GaSb/In₀.₃₇₅Ga₀.₆₂₅P₀.₃₇₅Sb₀.₆₂₅ heterojunction, pseudomorphic on Al₀.₀₆₂₅Ga₀.₉₃₇₅Sb(001); ML-HSE06 with spin–orbit coupling (remark: this method failed a lab check); conduction band offset of the second layer with respect to the first layer -0.29 eV
MgS₁₋ₓTeₓ (x = 0.5625)/In₀.₄₃₇₅Al₀.₅₆₂₅As₀.₁₈₇₅Sb₀.₈₁₂₅ heterojunction, pseudomorphic on InP(110); ML-HSE06 with spin–orbit coupling (remark: this method failed a lab check); conduction band offset of the second layer with respect to the first layer -0.36 eV
AlₓGa₁₋ₓN (x = 0.25)/ZnO heterojunction, pseudomorphic on ZnO(101̄0); ML-HSE06 with spin–orbit coupling (remark: this method failed a lab check); conduction band offset of the second layer with respect to the first layer -0.55 eV
GaAs₁₋ₓPₓ (x = 0.5625)/GaAs₁₋ₓSbₓ (x = 0.875) heterojunction, pseudomorphic on GaAs(110); ML-HSE06 with spin–orbit coupling (remark: this method failed a lab check); conduction band offset of the second layer with respect to the first layer -0.18 eV
In0.25Al0.75P/Al0.375Ga0.625P0.6875Sb0.3125 on GaAs(001); ML-HSE06 with spin–orbit coupling (remark: this method failed a lab check); conduction band offset of the second layer with respect to the first layer 0.32 eV
ZnₓCd₁₋ₓSe (x = 0.3125)/InAs heterojunction, pseudomorphic on GaAs₀.₁₈₇₅Sb₀.₈₁₂₅(001); ML-HSE06 with spin–orbit coupling (remark: this method failed a lab check); conduction band offset of the second layer with respect to the first layer -0.40 eV
In₀.₁₈₇₅Al₀.₀₆₂₅Ga₀.₇₅N/AlₓGa₁₋ₓN (x = 0.4375) heterojunction, pseudomorphic on AlN(0001); ML-HSE06 with spin–orbit coupling (remark: this method failed a lab check); conduction band offset of the second layer with respect to the first layer 1.05 eV
In₀.₂₅Al₀.₂₅Ga₀.₅Sb/InₓGa₁₋ₓSb (x = 0.0625) heterojunction, pseudomorphic on Al₀.₈₁₂₅Ga₀.₁₈₇₅Sb(001); ML-HSE06 with spin–orbit coupling (remark: this method failed a lab check); conduction band offset of the second layer with respect to the first layer -0.25 eV